Surrogate-model predictions

3C-SiC (space group F-43m), Al at a site normally held by Si directly beside N at an interstitial site / ML-predicted HSE06 (remark: shallow levels aren't counted) / transition level above valence band (0/-1): 1.77 eV